Estimated by a model fitted to DFT

crystal  symmetry  system  theory  remark  result
anatase titanium dioxide  #141  complex of substitutional Hf on the Ti site and an interstitial vanadium atom  surrogate HSE06  -  complex binding energy (energy released on pairing) for (Hf_Ti-vanadium_i)[2+] formed from Hf_Ti[0] + vanadium_i[2+] -0.01 eV
monoclinic HfO2  -  Cd_Hf-Sr_Hf pair  ML-HSE06  -  binding energy associated with Cd_Hf(-1) + Sr_Hf(0) → Cd_Hf–Sr_Hf(-1) 1.19 eV
diamond-cubic Ge  Fd-3m  Cl at an interstitial site in the first coordination shell of a single Nb atom replacing Ge  ML-HSE06  -  binding energy of the 0 complex 1.07 eV
HfZrO4  Pc  S_O substitution paired with a silicon atom occupying a hafnium site, an ordered alloy  estimated HSE06  -  binding energy (positive if they attract) (between neutral defects) 1.68 eV
zinc-blende CdTe  -  Sc_Cd-Si_Cd pair  surrogate HSE06  -  E_B (neutral) 0.2 eV
4H-SiC  P63mc  La on the Si sublattice in the first coordination shell of S occupying one C site  surrogate HSE06  -  defect-pair binding energy for La_Si(0) + S_C(+2) → La_Si–S_C(+2) 0.77 eV
rutile SnO2  P42/mnm  aluminum in place of one tin atom paired with a Co_i interstitial  surrogate HSE06  -  fixed-charge binding energy for Al_Sn(0) + Co_i(+2) → Al_Sn–Co_i(+2) 1.68 eV
alpha-quartz SiO2  P3221  Cd at a Si site paired with a V_O vacancy  ML-HSE06  -  binding energy (positive if they attract) (Cd_Si(-1) + v_O(0) → Cd_Si–v_O(-1)) 3.51 eV
zinc-blende SiGe  -  S atom occupying a Ge site paired with a C_i interstitial, an ordered alloy  ML-estimated HSE06  -  binding energy (positive if they attract) (between neutral defects) 2.4 eV
bixbyite In2O3  -  Ag atom occupying an In site next to C on the In site  ML-estimated HSE06  shallow levels aren't counted  +2/+1 level below the conduction band minimum 2.13 eV
Cu2O  Pn-3m  K on interstitial sites with charge +1, cuprite  ML-estimated r2SCAN  -  migration barrier 0.5 eV
2H-AlN  -  Be substituting for Al with P substituting for N as its nearest neighbour  ML-predicted HSE06  shallow levels aren't counted  thermodynamic +1/0 level above the valence band 1.39 eV
Si-I  -  single Si interstitial in the first coordination shell of the C-on-Si substitution  surrogate HSE06  shallow levels aren't counted  position of the 0/-1 level above the VBM 1.02 eV
β-Si3N4  -  Br at a N site next to a Hf_Si substitution  ML-predicted HSE06  -  complex binding energy for total charge 0 0.91 eV
monoclinic ZrO2  -  C_Zr-Mn_i complex  surrogate HSE06  -  association energy for C_Zr(-2) + Mn_i(-1) → C_Zr–Mn_i(-3) 2.56 eV
α-Al2O3  -  substitutional lanthanum on the aluminum sublattice next to sulfur replacing an oxygen atom  surrogate HSE06  shallow levels aren't counted  transition level above valence band (+2/+1) 2.1 eV
zinc-blende GaAs  -  Cu_i-K_i pair  surrogate HSE06  shallow levels aren't counted  +2/0 ionization level above the VBM 0.99 eV
h-BN  -  single N vacancy adjacent to substitutional Sr on the B site  surrogate HSE06  -  binding energy (positive if they attract) (Sr_B(-1) + v_N(-1) → Sr_B–v_N(-2)) 3.74 eV
diamond  -  N on the C site next to a Si_C substitution  ML-HSE06  shallow levels aren't counted  transition level for +1/0 relative to the VBM 3.58 eV
NiSi2  Fm-3m  Sn_Ni-V_Ni pair, fluorite-type  estimated r2SCAN  -  migration barrier 3.14 eV
sinoite (Si2N2O)  -  first-neighbour pair formed by C substituting for N and a single S atom replacing O  ML-estimated HSE06  shallow levels aren't counted  +2/+1 level, VBM-referenced 0.32 eV
zinc-blende GaSb  -  B_Ga–V_Ga pair [+1]  ML-estimated r2SCAN  -  energy barrier for diffusion (excluding formation) 2.03 eV
rhombohedral LaAlO3  -  nearest-neighbor pair of a V_O vacancy and rhenium in place of one lanthanum atom  estimated HSE06  -  reaction energy gain for Re_La(+4) + v_O(+2) → Re_La–v_O(+6) -0.61 eV
hexagonal GaN  -  Na at an interstitial site paired with vanadium at an interstitial site  ML-estimated HSE06 hybrid DFT  -  binding energy (positive if they attract) (Na_i(+1) + vanadium_i(+2) → Na_i–vanadium_i(+3)) -0.66 eV
hexagonal La2O3  -  carbon at an oxygen site next to nitrogen in place of one oxygen atom  estimated HSE06  shallow levels aren't counted  ε(+1/-1) referenced to the valence band edge 3.55 eV
In0.5Ga0.5As, with In and Ga in alternate (001) planes (the real alloy is mostly random)  -  nearest-neighbour configuration of Sn on the In sublattice and the C-on-In substitution  ML-predicted HSE06  -  defect-pair binding energy for C_In(+1) + Sn_In(+1) + 2 e⁻ → C_In–Sn_In(0) -0.14 eV
Sc2O3  Ia-3  migration of interstitial nitrogen, bixbyite, charge -1  ML-predicted r2SCAN  -  kinetic barrier to long-range diffusion 1.45 eV
cubic CaF2  -  Ca atom at an interstitial site beside an I_F substitution  estimated HSE06  -  defect-pair binding energy for I_F(+2) + Ca_i(+2) → I_F–Ca_i(+4) -0.93 eV
zinc-blende ZnS  -  C-on-Zn substitution and H at an interstitial site side by side  estimated HSE06  -  binding energy in the neutral charge state 2.45 eV
wurtzite ZnO  -  F on the O sublattice with substitutional Mo on the Zn site as its nearest neighbour  ML-HSE06  -  binding energy of the complex formed via F_O(+1) + Mo_Zn(+3) → F_O–Mo_Zn(+4) -1.65 eV
BeO  P63mc  As_i, q = +5, wurtzite  ML-r2SCAN  -  migration enthalpy 3.39 eV
β-Ga2O3  -  mobile interstitial Mo in charge state +1  ML-predicted HSE06  -  long-range migration barrier 0.59 eV